Estimates only: a machine-learned model predicted what each named method would give, and no value below is a calculation or measurement. Some random noise has been added.

Turning to the P_Ge substitutional defect at the Ge(001) face beneath a layer of PtGe2 (remark: an idealized interface), the surrogate r2SCAN segregation energy (final minus initial energy as the dopant leaves the semiconductor interior for the best interface site) amounts to about -1.2 eV.
In this work, the minimum segregation energy (interface minus semiconductor interior, at the most favourable site) for the Pd_i defect at the plane of contact between Fe3Si (D03) and Si(111) (remark: an idealized interface) at the surrogate r2SCAN level is about -2.1 eV.
The surrogate r2SCAN number for the segregation energy (energy change on moving the dopant from inside the semiconductor to its most stable interface site) of the Si_Ge substitutional defect at the Ge(001) face beneath a layer of Mo8P5 (relaxed from COD 1527600) (remark: an idealized interface) is -0.4 eV.
Going by surrogate r2SCAN, the interface segregation energy (referenced to the dopant inside the semiconductor, negative if the best interface site attracts it) for Zn on the Ge sublattice placed at the PdGe (MnP type)-on-Ge(111) interface (remark: an idealized interface) should be about -1.4 eV.
Surrogate r2SCAN predicts the best-site segregation energy (interface minus semiconductor interior) for an extra Cl atom between lattice sites at the plane of contact between Zn and Si(001) (remark: an idealized interface) to be -4.3 eV.
For the interfacial segregation energy for a single In atom replacing Si placed at the Lu-on-Si(001) interface (remark: an idealized interface), the surrogate r2SCAN value is -1.4 eV.
Density functional theory with surrogate r2SCAN puts the interface segregation energy (referenced to the dopant inside the semiconductor, negative if the best interface site attracts it) for the Ag/Ge(111) heterointerface hosting the Fe_i defect (remark: an idealized interface) at -1.4 eV.
With the surrogate r2SCAN functional, the dopant segregation energy (best interface site relative to the semiconductor interior, negative if the interface is preferred) for the Sb_Si substitutional defect at the interface of Zr3Au (relaxed from COD 1510331) on Si(110) (remark: an idealized interface) works out to -0.9 eV.
Property: segregation energy per atom (most stable interface position minus a position inside the semiconductor); system: one Hf atom in an interstitial position in the interfacial region of MgIn/Si(001) (remark: an idealized interface); surrogate r2SCAN value: -1.6 eV.
For one C atom in an interstitial position located at the SiGe(001)/NiAs (NiAs type) boundary (remark: an idealized interface), the solute segregation energy (energy with the dopant at its preferred interface site less that with it in the semiconductor) expected from surrogate r2SCAN is about -1.8 eV.
Question: For N at an interstitial site in the interfacial region of Co/SiGe(110) (remark: an idealized interface), what is the bulk-to-interface segregation energy in surrogate r2SCAN? Answer: about -0.9 eV.
